Surrogate-model predictions for materials that may not exist:

1. a-Si17.7P13.4O68.9: ML-r2SCAN+rVV10 (remark: a learned potential made the glass) density ρ 2.37 g/cm^3
2. amorphous tantalum-boron-hydrogen (37 at.% Ta, 47 at.% B and 16 at.% H, ρ = 2.564 g/cm³): ML-r2SCAN+rVV10 (remark: a learned potential made the glass) energy of formation ΔEf -0.07 eV atom⁻¹
3. ZrSeS in P-3m1, Se and S on each other's sites, charge: 0: ML-r2SCAN+rVV10 formation energy of a close antisite pair 0.24 eV
4. Ag3 Ge1 In1 O5 in No. 38: ML-r2SCANh heat of formation -1.04 eV atom⁻¹
5. a-C:H (23 at.% H, ρ = 2.717 g/cm³): ML-r2SCAN+rVV10 (remark: a learned potential made the glass) energy of formation ΔEf 0.42 eV atom⁻¹
6. Cl3 In4 S3 in No. 162: ML-r2SCAN+rVV10 electron band mass 0.45 m0
7. Pd(111)/Li-terminated LiAlO2(101): ML-r2SCAN+rVV10 with HSE06 band edges electron injection barrier 3.38 eV
8. barium aluminum fluoride Ba3AlF9 in No. 62, substitutional Na on the Ba site (NaBa), Δμ at the growth limit of lowest defect ΔHf: ML-r2SCAN with HSE06 band edges (remark: further charges may be stable) formation energy with the Fermi level at midgap -1.59 eV
9. Li2 O18 Se5 U2 in No. 2: ML-DFT-r2SCAN optical dielectric constant 3.34
10. a-Si19.6La12.9Ca4.4O63: ML-DFT-r2SCAN (remark: a learned potential made the glass) static dielectric constant ε0 12.0
11. Au1 Co12 Cu1 S16 Ta2 in No. 1: ML-DFT-r2SCAN heat of formation -0.53 eV atom⁻¹
12. barium indium tungsten oxide Ba2InWO6 in No. 139, 300 K: ML-DFT-r2SCAN isotopically pure κph 4.4 W/m·K
13. Au(001)/YPO4(100): ML-r2SCAN+rVV10 with HSE06 band edges electron injection barrier 4.18 eV
14. copper silver selenide in No. 63, H in an interstitial position (H_i): an ML model of the study of a defect (r2SCAN+rVV10, against HSE06's band edges) (remark: further charges may be stable) mid-gap defect formation energy in the most favourable chemical-potential limit 1.61 eV
15. Si4PbC5 in R-3c: ML-DFT-r2SCAN predicted band gap 0.95 eV
16. In2 La2 S3 Se1 in No. 5, vacant La site (VLa): ML-DFT-HSE06 (remark: further charges may be stable) charge-state transition level (1-/0) referenced to the VBM 0.03 eV
17. thallium(I) telluride(0001) slab in No. 166: ML-r2SCAN+rVV10 γ_surf 0.22 J/m²
18. actinium gallium gadolinium oxide Ac3Ga2GdO9 in No. 164, neutral vacant O site (VO), O-rich growth conditions: ML-DFT-r2SCAN defect formation enthalpy ΔHf 5.67 eV
19. amorphous cobalt-niobium-zirconium alloy (70 at.% Co, 21 at.% Nb and 9 at.% Zr): ML-DFT-r2SCAN (remark: a learned potential made the glass) density ρ 8.65 g/cm^3
20. B5 Nb1 O10 in No. 186: ML-DFT-r2SCAN electron band mass 7.8 m0
21. In0.25Al0.1875Ga0.5625P/Si on GaP0.6875Sb0.3125(001): ML-HSE06 + spin-orbit coupling (remark: this method failed a lab check) conduction band step from In0.25Al0.1875Ga0.5625P to Si -0.72 eV
22. In0.5Ga0.5Sb/CdS0.4375Se0.5625 interface, coherently strained to (001)-oriented GaSb: ML-HSE06 + spin-orbit coupling (remark: this method failed a lab check) valence band step from CdS0.4375Se0.5625 to In0.5Ga0.5Sb 1.70 eV
23. Zr-Sc-In-Pb compound Zr16Sc12In3Pb in No. 38, neutral vacant Sc site (VSc), Sc-rich growth conditions: ML-DFT-r2SCAN defect formation enthalpy ΔHf 1.56 eV
24. C10H14B2Cl4N2O4Al in No. 2: ML-r2SCAN+rVV10 electron band mass 11.0 m0